Machine-learning estimates, not calculations

According to ML-predicted r2SCAN+rVV10, a film of Ir2Si(100) on SrCaSi(001) (remark: this method failed a lab check: work of separation) has a work of separation of 2.74 J/m².
At the ML-predicted r2SCAN+rVV10 level, a film of InPO4(011) on AlN(11-20) shows a work of separation of 1.49 J/m².